Estimates for ideal, clean interfaces

{"formula": "Fm-3m Ag(111) on Fm-3m Rb2TeCl6(100)", "xc": "ML-r2SCAN+rVV10", "remark": "this method failed a lab check: work of separation", "W_sep [J/m^2]": 0.3}
{"formula": "I4/mcm Ni2B(110) on F-43m ZnTe(110)", "xc": "ML-r2SCAN+rVV10", "remark": "this method failed a lab check: work of separation", "W_sep [J/m^2]": 2}
{"formula": "P63/mmc Ti2AlC(0001) on Pm-3m CsBr(110)", "xc": "ML-r2SCAN+rVV10", "remark": "this method failed a lab check: work of separation", "W_sep [J/m^2]": 0.6}
{"formula": "MoN(101̄0) deposited on NiMnSb(110)", "xc": "ML-r2SCAN+rVV10", "W_sep [J/m^2]": 2.5}
{"formula": "Mg₂NF(001) deposited on SnO₂(110)", "xc": "ML-r2SCAN+rVV10", "W_sep [J/m^2]": 1.4}
{"formula": "P-3m1 Ni2In3(10-10) on F-43m AlAs(110)", "xc": "ML-r2SCAN+rVV10", "remark": "this method failed a lab check: work of separation", "W_sep [J/m^2]": 1.4}
{"formula": "SiC(100) [F4̄3m] deposited on KN₃(001)", "xc": "ML-r2SCAN+rVV10", "W_sep [J/m^2]": 2.9}
{"formula": "Fm-3m LaSe(100) on Pm-3m TaIr3(100)", "xc": "ML-r2SCAN+rVV10", "W_sep [J/m^2]": 2.8}
{"formula": "P63/mmc NbSe2(0001) on Pnma Ir2Si(001)", "xc": "ML-r2SCAN+rVV10", "W_sep [J/m^2]": 1.3}
{"formula": "Fm-3m Ir(111) on I4/mcm CuAl2(101)", "xc": "ML-r2SCAN+rVV10", "W_sep [J/m^2]": 4.6}
{"formula": "Cu₃AsS₄(010) deposited on t-HfO₂(101)", "xc": "ML-r2SCAN+rVV10", "W_sep [J/m^2]": 0.8}
{"formula": "Im-3m Nb(111) on P-6m2 ZrTe(10-10)", "xc": "ML-r2SCAN+rVV10", "W_sep [J/m^2]": 2}
{"formula": "TmIn₃(100) deposited on LiF(100)", "xc": "ML-r2SCAN+rVV10", "remark": "this method failed a lab check: work of separation", "W_sep [J/m^2]": 0.5}
{"formula": "V₂AlC(101̄0) deposited on In(101)", "xc": "ML-r2SCAN+rVV10", "W_sep [J/m^2]": 1.6}
{"formula": "In(101) deposited on Ni₂In₃(011̄1)", "xc": "ML-r2SCAN+rVV10", "W_sep [J/m^2]": 1.6}
{"formula": "Fm-3m Co2MnGe(110) on P4132 Ta3Al2C(110)", "xc": "ML-r2SCAN+rVV10", "W_sep [J/m^2]": 4.2}
{"formula": "Sn(100) on Al2SiO5(001) (andalusite structure)", "xc": "ML-r2SCAN+rVV10", "remark": "this method failed a lab check: a work of adhesion's change between two substrates", "W_sep [J/m^2]": 0.5}
{"formula": "P4/mmm NbIr(110) on P42/mnm RuO2(110)", "xc": "ML-r2SCAN+rVV10", "W_sep [J/m^2]": 4.1}
{"formula": "CaPdF₆(011̄2) deposited on SrBiO₃(011)", "xc": "ML-r2SCAN+rVV10", "W_sep [J/m^2]": 1.3}
{"formula": "Fm-3m Yb(111) on I4/mcm CoSn2(101)", "xc": "ML-r2SCAN+rVV10", "W_sep [J/m^2]": 2}
{"formula": "TaAs(001) deposited on FeNi₃(111)", "xc": "ML-r2SCAN+rVV10", "W_sep [J/m^2]": 4.7}
{"formula": "Te(101̄0) deposited on CsBr(110)", "xc": "ML-r2SCAN+rVV10", "W_sep [J/m^2]": 0.3}
{"formula": "I4/mcm SrS2(112) on R-3m NaInSe2(10-14)", "xc": "ML-r2SCAN+rVV10", "W_sep [J/m^2]": 0.6}
{"formula": "V(110) deposited on Al(110)", "xc": "ML-r2SCAN+rVV10", "W_sep [J/m^2]": 3.5}